Machine-learning estimates, not calculations

{"formula": "Fd-3m Bi2Ir2O7(100) on C2/c BiVO4(010)", "xc": "ML-r2SCAN+rVV10", "remark": "this method failed a lab check: work of separation", "work of separation [J/m²]": 1.04}
{"formula": "B2 SmRh(110) on a cubic SrTl(110) substrate", "xc": "ML-r2SCAN+rVV10", "work of separation [J/m²]": 1.69}
{"formula": "FeB-type ZrGe(010) on an antifluorite K2S(110) substrate", "xc": "ML-r2SCAN+rVV10", "remark": "this method failed a lab check: work of separation", "work of separation [J/m²]": 1.17}
{"formula": "P63mc MoN(10-10) on Fd-3m C(100)", "xc": "ML-r2SCAN+rVV10", "remark": "this method failed a lab check: work of separation", "work of separation [J/m²]": 5.83}
{"formula": "L21 Co2FeSi(111) on a D03-ordered Fe3Al(111) substrate", "xc": "ML-r2SCAN+rVV10", "work of separation [J/m²]": 5.99}
{"formula": "tetragonal NbP(101) on a CsCl-type YAg(111) substrate", "xc": "ML-r2SCAN+rVV10", "work of separation [J/m²]": 3.07}
{"formula": "Y(0001) on BaO-ended BaSnO3(001) (cubic perovskite structure)", "xc": "ML-r2SCAN+rVV10", "remark": "this method failed a lab check: a work of adhesion's change between two substrates", "work of separation [J/m²]": 1.32}
{"formula": "D03 LaMg3(110) on a rhombohedral Sb2Te3(0001) substrate", "xc": "ML-r2SCAN+rVV10", "remark": "this method failed a lab check: work of separation", "work of separation [J/m²]": 1.02}
{"formula": "Im-3m Nb(111) on R-3m Bi2Se3(0001)", "xc": "ML-r2SCAN+rVV10", "remark": "this method failed a lab check: work of separation", "work of separation [J/m²]": 2.94}
{"formula": "cubic LaPd3(111) on a 6H SiC(0001)B substrate", "xc": "ML-r2SCAN+rVV10", "remark": "this method failed a lab check: work of separation", "work of separation [J/m²]": 3.96}
{"formula": "I4/mcm CuAl2(211) on P63/mmc Mg(10-11)", "xc": "ML-r2SCAN+rVV10", "work of separation [J/m²]": 1.84}
{"formula": "tetragonal Na2HgO2(001) on a cubic BeS(100) substrate", "xc": "ML-r2SCAN+rVV10", "work of separation [J/m²]": 1.4}
{"formula": "monoclinic Cu2SiS3(010) on an orthorhombic AlO2H(100) substrate", "xc": "ML-r2SCAN+rVV10", "work of separation [J/m²]": 0.29}
{"formula": "tetragonal Pd4S(110) on a face-centered cubic Au(111) substrate", "xc": "ML-r2SCAN+rVV10", "work of separation [J/m²]": 2.65}
{"formula": "hexagonal YGa2(11-20) on a hexagonal NbB2(0001) substrate", "xc": "ML-r2SCAN+rVV10", "work of separation [J/m²]": 3.76}
{"formula": "tetragonal Hf5Te4(100) on a rhombohedral Y2C(10-14) substrate", "xc": "ML-r2SCAN+rVV10", "work of separation [J/m²]": 0.98}